Values estimated by a neural network for real and hypothetical materials.

At the ML-RPBE level, the (2 2 1) face of InTa3N4 (Pm-3m) shows a RPBE-calculated adsorption energy E_ads for NH3 of -0.65 eV.
At the ML-RPBE level, the (0 0 1) face of Y4MgRh2Cu (P4/mmm) shows a RPBE-calculated adsorption energy E_ads for OH of -1.93 eV.
At the ML model of the study of adsorption in HSE06+D4 (starting from r2SCAN+rVV10's structures) level, the (104) surface of Nb6V5Ag5 (P4/mmm) shows a hydrogen adsorption energy E_ads at the HSE06-D4 level of -1.18 eV.
According to an ML model of the study of adsorption in HSE06 (starting from r2SCAN's structures), the (1 1 0) face of BeS (F-43m) has an E_ads(O) from HSE06 of 1.70 eV.
According to an ML model of the study of adsorption in HSE06 (starting from r2SCAN's structures), the (110) surface of PbP (I4mm) has an E_ads(H) from HSE06 of -0.32 eV.
According to ML-RPBE, the (0 1 2) face of WMoO5 (Pc) has an E_ad of N using RPBE of 0.20 eV.
At the ML model of the study of adsorption in HSE06+D4 (starting from r2SCAN's structures) level, the (001) surface of SrMn(PO4)2 (P-1) shows a hydrogen adsorption energy E_ads at the HSE06-D4 level of -2.31 eV.
At the ML-RPBE level, the (001) surface of TiMnGe8Mo2 (Pmma) shows a RPBE-calculated adsorption energy E_ads for CO of -1.08 eV.
At the ML model of the study of adsorption in HSE06 (starting from r2SCAN's structures) level, the (001) surface of NbRu6In5 (Immm) shows an E_ads(H) from HSE06 of -0.63 eV.
At the ML model of the study of adsorption in HSE06 (starting from r2SCAN's structures) level, the (0 0 1) face of HfTiAs (I4/mmm) shows an E_ads(H) from HSE06 of -0.66 eV.
According to an ML model of the study of adsorption in HSE06 (starting from r2SCAN's structures), the (1 0 0) face of Bi2(TeO3)2(TeO4) (C2/m) has an E_ads(H) from HSE06 of -0.06 eV.
According to ML-BEEF-vdW, on RPBE's structures, the (321) surface of Cr7Ge (Im-3m) has an adsorption energy ΔE_O calculated with the BEEF-vdW functional of -1.97 eV.
According to ML-RPBE, the (100) surface of Fe2CoPt (Fm-3m) has an E_ad of O using RPBE of -0.28 eV.
At the ML-RPBE level, the (01-11) face of Ba2InCu5Pd2 (P-3) shows a RPBE-calculated adsorption energy E_ads for CO of -0.97 eV.
At the ML-r2SCAN meta-GGA level, the (11-20) face of SmFe6Se8 (R-3) shows a r²SCAN ΔE_ads(O) of 0.52 eV.
According to an ML model of the study of adsorption in HSE06+D4 (starting from r2SCAN's structures), the (0001) face of MnCu4Zn3 (R-3m) has an oxygen adsorption energy E_ads at the HSE06-D4 level of 0.13 eV.
At the ML model of the study of adsorption in HSE06 (starting from r2SCAN+rVV10's structures) level, the (10-11) face of HfTi3 (P63/mmc) shows an E_ads(O) from HSE06 of -3.61 eV.
At the ML-r2SCAN meta-GGA level, the (1 1 2) face of MnB (I41/amd) shows a r²SCAN ΔE_ads(N) of -0.59 eV.
At the ML-RPBE level, the (0 1 0) face of LaMgCo (Cmcm) shows an E_ad of N using RPBE of -1.04 eV.
At the ML-r2SCAN meta-GGA level, the (1 1 2) face of La4In2O (I4/mmm) shows an adsorption energy of CO calculated with the r²SCAN functional of -2.21 eV.
According to ML-RPBE, the (0 2 1) face of MoCoAs (Pnma) has an E_ad of N using RPBE of -0.66 eV.
At the ML-RPBE level, the (11-20) face of YFeO3 (R-3c) shows an E_ad of H using RPBE of -0.56 eV.
According to ML-RPBE, the (11-20) face of HfTaP2 (P63/mmc) has an E_ad of H using RPBE of -0.70 eV.
According to an ML model of the study of adsorption in HSE06+D4 (starting from r2SCAN's structures), the (1 0 1) face of Cu3CdSbS5 (P21) has a hydrogen adsorption energy E_ads at the HSE06-D4 level of -0.44 eV.
According to ML-RPBE, the (1 0 1) face of YScGa4Cu2S10 (I-42d) has an E_ad of N using RPBE of 1.47 eV.
According to ML-r2SCAN meta-GGA, the (0 0 1) face of Rh18Se17 (I4/mcm) has an adsorption energy of CH3 calculated with the r²SCAN functional of 0.66 eV.
According to ML-r2SCAN meta-GGA, the (10-10) face of Ca2CuIn (P63/m) has a r²SCAN ΔE_ads(H) of -0.71 eV.
According to ML-RPBE, the (2 0 -1) face of AgGa2 (C2/m) has an E_ad of H using RPBE of 0.40 eV.
At the ML-RPBE level, the (0 0 1) face of Zr2IrIn (P4/mmm) shows an E_ad of H using RPBE of -0.64 eV.
At the ML-BEEF-vdW, on RPBE's structures level, the (1 0 0) face of BaCo2P2 (I4/mmm) shows an adsorption energy ΔE_H calculated with the BEEF-vdW functional of -0.16 eV.
According to an ML model of the study of adsorption in HSE06+D4 (starting from r2SCAN's structures), the (01-18) surface of CuPuNS (R-3m) has an energy of adsorption of OH from the D4-corrected HSE06 hybrid functional of -0.08 eV.
According to ML-r2SCAN meta-GGA, the (001) surface of SrZrSb (P4/nmm) has an adsorption energy of CO calculated with the r²SCAN functional of -0.79 eV.